| compound | symmetry | case | functional | remark | result |
|---|---|---|---|---|---|
| Sc6MnRu5 | Immm | - | ML-DFT-r2SCAN | - | bulk modulus 134 GPa |
| Ca2In6HgBi2 | P63mc | - | ML-r2SCAN+rVV10 | - | bulk modulus 41 GPa |
| monolayer PdSe2 on TiS2 | - | - | ML-r2SCAN+rVV10 with HSE06 band edges | this method failed a lab check | electron barrier 1.8 eV |
| Cd3S2BrCl | P2_13 | - | ML-r2SCAN+rVV10 | - | predicted band gap 2.3 eV |
| Lu4O5(120) | P-3 | - | ML-RPBE | - | adsorption energy of H by RPBE -0.9 eV |
| Mg3MoO6 | R-3 | scandium substituting for magnesium, at the chemical potential limit most favorable to the defect | ML-r2SCAN with HSE06 band edges | further charges may be stable | formation energy with Fermi level in mid gap -1.0 eV |
| Sr8Ag2Pt | Cm | - | ML-DFT-r2SCAN | - | energy of formation -0.3 eV/atom |
| 2L-PtSeO | - | - | ML-r2SCAN+rVV10 | this method failed a lab check | work of separation 0.36 J/m² |